Please note that all values here are machine-learned estimates of the indicated method's results, not actual calculations or measurements. Some random noise has been added.

For Nb on Ga's site next to interstitial Al in zinc-blende GaSb (F-43m), the association energy for neutral defects (positive means attraction) at the surrogate HSE06 level of theory is 1.4 eV.
Evaluating the binding energy for neutral pair from neutral constituents (> 0 is attractive) for a complex of barium at the silicon position and an interstitial hydrogen atom (Ba_Si–Hᵢ) in alpha-quartz SiO₂ with surrogate HSE06 gives about 6.83 eV.
For a defect pair of a N interstitial and a Nb-on-Sn substitution in cassiterite (tin dioxide), the pair binding energy for neutral defects (positive if bound) at the surrogate HSE06 level of theory is 1.68 eV.
Our surrogate HSE06 estimate of the association energy for neutral pair from neutral constituents (positive = bound) for a copper divacancy in cuprite (Cu₂O) is about 1.26 eV.
In surrogate HSE06, the association energy for neutral defects (energy released on pairing) associated with Sb on Al's site next to interstitial Na in rhombohedral LaAlO3 (R-3c) is 0.3 eV.
Method: surrogate HSE06; property: association energy (> 0 is attractive) for neutral defects; structure: a Ru–vacancy defect pair (Ru_{Mo}–V_{Mo}) in 2H-MoS2 (P63/mmc); value: 1.12 eV.
For the binding energy (positive if they attract) (between neutral defects) for bismuth incorporated on the yttrium sublattice neighboring an oxygen vacancy (BiY–VO) in cubic yttrium oxide (Ia-3), the surrogate HSE06 value is about 1.1 eV.
For the binding energy (positive if they attract) (between neutral defects) for the $\mathrm{Ti_{i}}$–$\mathrm{Bi_{C}}$ pair in carbon (C) (Fd$\bar{3}$m), the surrogate HSE06 value is about 2.1 eV.
Applied to a complex of a single vanadium atom replacing Mo and a single F atom replacing Se at nearest-neighbour separation in 1L MoSe2, surrogate HSE06 gives the pairing energy (isolated neutral defects minus neutral pair, positive if bound) as 1.6 eV.
In the case of a single H adatom immediately neighbouring a single B atom replacing Te in 1L MoTe2, the pair dissociation energy (energy needed to split the neutral pair into isolated neutral defects) from surrogate HSE06 is about 1.4 eV.
The table lists the surrogate HSE06 association energy (isolated defects minus complex) for neutral pair from neutral constituents for the Na_i–Br_O complex in tetragonal strontium titanate (No. 140) as 0.0 eV.
Surrogate HSE06 | the Zn–Cl complex (Zn_In–Cl_P) in ZB indium monophosphide | binding energy (positive if they attract) (between neutral defects) | about 1.6 eV
For sodium in an interstitial position paired with a substitutional calcium impurity at the molybdenum site in molybdenite (MoS₂) (P6₃/mmc), surrogate HSE06 gives the complex binding energy (positive means attraction) for neutral defects as 1.6 eV.
Surrogate HSE06 | a defect pair in 1L MoSe2 with substitutional Ti on the Mo site next to Sb at a site normally held by Se | defect-pair binding energy (all species neutral, positive for attraction) | 0.9 eV
